Crystal	Space group	Functional	Average interband ε₂ between 800 and 2500 nm
Sc3Os2Tl	P-3m1	ML-r2SCAN meta-GGA	39.9
V3Pt5	Cmmm	ML-r2SCAN meta-GGA	50.8
Hf4PtSi5	P42/nmc	ML-r2SCAN meta-GGA	40.6
Ni2Pt3Zn4	C2/m	ML-r2SCAN meta-GGA	40.2